compound & functional & remark & φBp [eV] \\
\hline
P21/m MoTe2(001) on I4/mmm SrO2(001) & ML-r2SCAN+rVV10 with HSE06 band edges & this method failed a lab check & 1.44 \\